{"compound": "Cu3NbTe4", "space_group": "P-43m", "system": "I on Te's site", "method": "ML-HSE06 hybrid DFT", "remark": "further charges may be stable", "donor level (0/+) above E_v [eV]": 1.1}
{"compound": "ScZr2TlC2S2", "space_group": "R-3m, no. 166", "method": "ML-r2SCAN meta-GGA", "compression modulus [GPa]": 107}
{"compound": "ScWO3", "space_group": "P-1, no. 2", "method": "ML-r2SCAN meta-GGA", "estimated E_g [eV]": 0.7}
{"compound": "FeSe4O10", "space_group": "I2_13, no. 199", "method": "ML-HSE06 hybrid DFT", "electronic dielectric constant": 4.1}
{"compound": "K3P3O8", "space_group": "P-3m1, no. 164", "method": "ML-r2SCAN+U, with HSE06's ε∞", "static k value": 6.1}
{"compound": "non-crystalline Hf40Al12Ge34Si14", "method": "ML-r2SCAN+rVV10", "remark": "a learned potential made the glass", "mass per unit volume [g cm⁻³]": 9.5}
{"compound": "K4V2O7", "space_group": "C2/m, no. 12", "method": "ML-GW (G0W0 from HSE06)", "estimated E_g [eV]": 6.8}
{"compound": "Zr3As", "space_group": "Cmcm", "system": "(010) surface", "method": "ML-r2SCAN meta-GGA", "E_surf [J m-2]": 1.7}
{"compound": "BaZn2As2", "space_group": "Pnma, no. 62", "system": "zinc monovacancy", "method": "ML-HSE06 hybrid DFT", "remark": "further charges may be stable", "acceptor level (-/0) above E_v [eV]": 0.0}
{"compound": "InxAl1−xSb (x = 0.0625)/Al0.5625Ga0.4375As0.6875Sb0.3125 heterostructure, strained to GaSb (110)", "method": "ML-HSE06+SOC", "remark": "this method failed a lab check", "E_c(Al0.5625Ga0.4375As0.6875Sb0.3125) - E_c(In0.0625Al0.9375Sb) [eV]": -0.7}
{"compound": "NaSrCr4S8", "space_group": "C2/m, no. 12", "system": "neutral strontium monovacancy, Sr-rich conditions", "method": "ML-r2SCAN meta-GGA", "formation enthalpy [eV]": 6.3}
{"compound": "Ge4Te2Pd3Pt3", "space_group": "Pnma, no. 62", "method": "ML-r2SCAN meta-GGA", "estimated E_g [eV]": 0.0}